These calculated values have been blurred a little, so none is exact.

For the (F_C–V_Si) defect complex in 4H-carborundum (remark: v_Si can rearrange into a lower defect), the pairing energy (positive if bound) for neutral pair from neutral constituents at the approximate HSE06 hybrid DFT level of theory is about 5.6 eV.
For monoclinic ZrO2(11-1) on monoclinic Ba3As14(001), the approximate r2SCAN+rVV10 with HSE06 band edges valence-band edge of ZrO2 above that of Ba3As14 is about -1.7 eV.
The table lists the approximate r2SCAN+rVV10 with HSE06 band edges conduction-band edge of CF above that of In2Se3-oct for a vertical CF/In2Se3-oct heterostructure of monolayers as 1.37 eV.
When R-3m KPrO2(0001) on P6322 SrTa4O11(11-20) (remark: 4f levels left out) is treated with approximate r2SCAN+rVV10 with HSE06 band edges, the valence-band edge of KPrO2 above that of SrTa4O11 is 1.4 eV.
Method: approximate HSE06 hybrid DFT; property: pairing energy (positive if bound) for neutral pair from neutral constituents; structure: the (Sc_Hf–Ti_Hf) defect complex in monoclinic hafnium dioxide; value: about 0.16 eV.
The band offset shift (Si0.5Ge0.5 − Si) for N substituting for Ge or Si at the Si0.5Ge0.5/Si(110) heterointerface (1.19×10¹⁴ per cm²) (remark: another sort of site lies lower; the alloy is an ordered stand-in), according to approximate HSE06 hybrid DFT, is -0.01 eV.
The approximate r2SCAN meta-GGA prediction for the grain boundary segregation energy per defect of a Σ9(114) grain boundary in W with O in hole 1 is -2.4 eV.
